ML estimates for real and hypothetical materials (not first-principles results).

ML-r2SCAN predicts that In₃Mo₂Ir (space group Cmmm) has a B/G ratio of 2.36.

ML-r2SCAN shifted to the HSE06 gap gives SrCsNpO₆ (space group P-31c) a direct absorption coefficient at 589 nm of 0.0 per μm.

ML-r2SCAN predicts that Bi2RhIn (space group P4/mmm) has an Im ε_inter at ħω = 0.75 eV of 49.6.

ML-r2SCAN shifted to the HSE06 gap predicts that Cd₃O₂(SO₄) (space group P3₁) has a RI at 589 nm (polarization ⊥ c) of 1.84.

ML-r2SCAN+rVV10 gives Tl₂SnP₂O₆ (space group P-3m1) a cohesive energy with SOC of 4.68 eV/atom.

ML-r2SCAN shifted to the HSE06 gap gives Li₂YScV₂N₆ (space group P-1) a Δn (long-wavelength limit) of 0.260.

ML-r2SCAN predicts that CuAg₃P₂S₆ (space group C2/m) (300 K) has a four-phonon percentage of the total scattering rate of heat-carrying phonons of 30.5.

ML-r2SCAN with HSE06 band edges gives a Se self-interstitial (Seᵢ) in Mg₃TeSe₆ (space group R-3) (remark: further charges may be stable) a (+/0) defect level below the bottom of the conduction band of 0.90 eV.